Please note that all values here are machine-learned estimates of the indicated method's results, not actual calculations or measurements. Some random noise has been added.

Note on Bi(0001)/C49-type HfSi2(111) with 12.3 atoms of H per square nanometre between film and substrate (remark: this method has passed no lab check, and failed one on pairs that react): work of adhesion (energy per area to part the interface into relaxed surfaces, leaving the impurity where the energy is lower) with ML-predicted r2SCAN+rVV10 is about 0.5 J/m2.
For V2C(110) (ζ-Fe2N structure) coated with CuAu(101), with S at a dose of 5.5e14 cm^-2 at the boundary (remark: this method has passed no lab check, and failed one on pairs that react), the ML-predicted r2SCAN+rVV10 relaxed work of adhesion is 0.9 J/m2.
Note that the ML-predicted r2SCAN+rVV10 relaxed work of separation (cost per unit area of detaching the film, with the impurity on the more favourable face) for Mo(110) in contact with Mo-ended CuAl2-type Mo2B(001) across an interface containing a sheet density of 8.2e14 O atoms per cm² (remark: this method has passed no lab check, and failed one on pairs that react) is about 3.7 J/m2.
In the case of the Ni(001)/TiO2-ended cubic perovskite-type SrTiO3(001) boundary decorated with 6.6e14 F atoms per square centimetre (remark: this method failed a lab check: a work of adhesion's change between two substrates), the relaxed work of adhesion from ML-predicted r2SCAN+rVV10 is about 1.0 J/m².
The ML-predicted r2SCAN+rVV10 result for the work of separation (relaxed, with the impurity staying on whichever surface gives the lower energy) of the CuAu(101)/rutile-type ZnF2(110) boundary decorated with an amount of Cr equivalent to 0.70 ML (remark: this method failed a lab check: a work of adhesion's change between two substrates) is 1.7 J/m².
Our ML-predicted r2SCAN+rVV10 estimate of the interfacial work of separation for an overlayer of Au(001) on rhombohedral trifluoride-type AlF3(01-12) with 4.2 atoms/nm² of O at the buried interface (remark: this method failed a lab check: a work of adhesion's change between two substrates) is 0.87 J/m².
The ML-predicted r2SCAN value of the work of separation for an interface holding 0.43 ML of O between Sb(0001) and B-ended aluminium diboride-type ZrB2(0001) (remark: not checked against measurements) is about 0.6 J/m2.
Q: What is the ML-predicted r2SCAN work of adhesion (energy per area to part the interface into relaxed surfaces, leaving the impurity where the energy is lower) for Sb(0001) on fluorite-type SrF2(111) with 1.2e15 S atoms per square centimetre trapped beneath the film (remark: not checked against measurements)? A: about 0.0 J/m².
[ML-predicted r2SCAN+rVV10] The interfacial work of separation (both surfaces relaxed, impurity retained by the one that binds it more strongly) for W(110)/Hf-ended orthorhombic perovskite-type SrHfO3(101) with 12.1 atoms of O per square nanometre between film and substrate (remark: this method failed a lab check: a work of adhesion's change between two substrates) is 1.2 J/m².
ML-predicted r2SCAN predicts the relaxed work of separation (cost per unit area of detaching the film, with the impurity on the more favourable face) for a layer of Nb(110) on a substrate of Ta2C(01-11) (anti-CdI2 structure) with 3.4 atoms of F per square nanometre sandwiched between them (remark: not checked against measurements) to be 2.3 J/m².
Using ML-predicted r2SCAN+rVV10, we find that the relaxed film-substrate work of separation for Ta(110) on orthorhombic perovskite-type YAlO3(100) with an amount of H equivalent to 1/3 ML where the two meet (remark: this method failed a lab check: a work of adhesion's change between two substrates) is 1.9 J/m2.
ML-predicted r2SCAN relaxed work of separation (impurity left on the energetically preferred surface) for the Co(0001)/X1 oxyorthosilicate-type La2SiO5(100) interface with O at 6.7 atoms per nm² (remark: not checked against measurements): about 0.5 J/m2.
Next is W(110)/LaPO4(010) (monazite structure) with 4.6 atoms/nm² of P between film and substrate (remark: this method failed a lab check: a work of adhesion's change between two substrates), where ML-predicted r2SCAN+rVV10 puts the work of separation (relaxed separated slabs minus the joined interface, per unit area, with the impurity on its preferred side) at 0.5 J/m².
When TiN(001) on MoB(112) (α-MoB structure) with 14.3 S atoms per square nanometre between them (remark: not checked against measurements) is treated with ML-predicted r2SCAN, the relaxed separation energy per unit area is about 0.5 J/m².
ML-predicted r2SCAN+rVV10 | an overlayer of Al(111) on N-ended antiperovskite-type Ti3AlN(001) with C at 11.9 atoms per nm² at the buried interface (remark: this method has passed no lab check, and failed one on pairs that react) | work of separation | 1.7 J/m2
With the ML-predicted r2SCAN functional, the relaxed work of separation (cost per unit area of detaching the film, with the impurity on the more favourable face) for Ca(111) on TaN-ended ε-Fe2N-type Ta2N(-12-11) with a sheet density of 4.9e14 C atoms per cm² where the two meet (remark: not checked against measurements) works out to 2.5 J/m2.
